A fitted model's guesses for known or invented materials (not calculations)

ML-r²SCAN predicts that orthorhombic Al2 Ca2 Ga1 Mg1 in Pmc2₁, #26 has a visible light transmittance of a 10 nm film of 18 %. ML-r²SCAN predicts that trigonal Cr4 Ge1 Sn1 Y3 in P-31m, #162 has a visible light transmittance of a 10 nm film of 26 %. ML-r²SCAN gives tetragonal Ca1 Pd9 Zn2 in P4/mmm, #123 a visible light transmittance of a 10 nm film of 24 %. ML-r²SCAN gives tetragonal Ga1 Mn2 Si2 in I4/mmm, #139 a visible light transmittance of a 10 nm film of 23 %. ML-r²SCAN gives tetragonal Hf1 Lu1 Rh3 Y2 in P4/mmm, #123 a visible light transmittance of a 10 nm film of 39 %. ML-r2SCAN+rVV10 gives triclinic Ag5 As6 B4 C3 N2 in P1, #1 a visible light transmittance of a 10 nm film of 41 %. ML-r²SCAN predicts that orthorhombic In1 La1 Ru1 in Pnma, #62 has a visible light transmittance of a 10 nm film of 19 %. ML-r²SCAN gives tetragonal Ag1 C1 Co1 Y2 in P4/mmm, #123 a visible light transmittance of a 10 nm film of 31 %. ML-r²SCAN gives tetragonal In2 P1 Sc1 in P4/mmm, #123 a visible light transmittance of a 10 nm film of 21 %. ML-r²SCAN gives Ta4ScC4 in Imma a visible light transmittance of a 10 nm film of 25 %. ML-r²SCAN gives orthorhombic Ga3 La2 Pt1 Zn4 in Fddd, #70 a visible light transmittance of a 10 nm film of 24 %. ML-r²SCAN predicts that trigonal Rh12 Si7 Y2 in P-3, #147 has a visible light transmittance of a 10 nm film of 21 %.